However they are worded, all statements below give machine-learned estimates of the named method's results, not calculations or measurements. Some random noise has been added.

The defect-pair binding energy for the 1NN complex of the Se monovacancy with one Re atom in place of a host W atom in monolayer WSe2 (remark: all defects neutral), according to ML-predicted HSE06, is 0.6 eV.
For a system consisting of an extra Ag atom between lattice sites captured by the V_O defect in β-Ga2O3 (remark: all defects neutral), the ML-predicted HSE06 binding energy is about 2.47 eV.
ML-predicted HSE06 | the first-neighbour pair formed by the Re_Hf substitutional defect and the Hf monovacancy in HfO2 (P21/c) | pair binding energy (neutral charge states, negative if unbound) | 2.8 eV
Modelling one Zr atom in an interstitial position paired with As occupying one Zn site at nearest-neighbour distance in zinc-blende ZnSe with ML-predicted HSE06, one finds that the complex binding energy (sum of the two neutral formation energies minus that of the neutral pair) is 2.9 eV.
[ML-predicted HSE06] The defect-pair binding energy for the Pd interstitial paired with a single Mo atom replacing In at nearest-neighbour distance in In2O3 (remark: all defects neutral) is 0.7 eV.
Method: ML-predicted HSE06; property: neutral-state binding energy; structure: an extra F atom between lattice sites and Be on the Al sublattice side by side in AlAs (F-43m); value: 0.77 eV.
Q: What is the ML-predicted HSE06 neutral-state binding energy for the B interstitial directly beside H substituting for N in AlN (P63mc)? A: about 2.5 eV.
For a system consisting of Y at a site normally held by Zn and the S vacancy side by side in ZnS, the ML-predicted HSE06 defect binding energy (pair and separate parts all uncharged, positive means bound) is about 1.5 eV.
What does ML-predicted HSE06 give for the pair stabilization energy (energy saved by combining two neutral defects into a neutral complex) of an extra Zr atom between lattice sites and C substituting for As in adjacent positions in the BAs (F-43m) lattice? 1.97 eV.
For a system consisting of a defect pair in bulk 2H-MoS2 with C occupying one S site next to an extra Pd atom between lattice sites, the ML-predicted HSE06 pair stabilization energy (energy saved by combining two neutral defects into a neutral complex) is 2.1 eV.
For reference, the ML-predicted HSE06 pairing energy (isolated neutral defects minus neutral pair, positive if bound) for the Li-on-In substitution adjacent to Cl substituting for P in InP (F-43m) is 2.6 eV.
For a complex of the Ag-on-N substitution and Sb on the O sublattice at nearest-neighbour separation in orthorhombic Si2N2O, we find the ML-predicted HSE06 association energy (energy released on pairing, with all species neutral) to be about 1.3 eV.
Evaluating the binding energy (separated minus paired, all defects neutral) for a defect pair in 4H-SiC with the Pt interstitial next to an interstitial Cl atom with ML-predicted HSE06 gives about 2.7 eV.
Based on ML-predicted HSE06, the defect-pair binding energy for a single Ru interstitial and Si substituting for O in adjacent positions in the SrTiO3 lattice (remark: all defects neutral) is estimated at about 3.6 eV.
For GeO2 (P42/mnm) with the Bi_O substitutional defect sitting right next to one Pd atom in place of a host Ge atom, ML-predicted HSE06 gives the neutral-pair binding energy (positive when the pair is more stable than its separate neutral parts) as 2.5 eV.
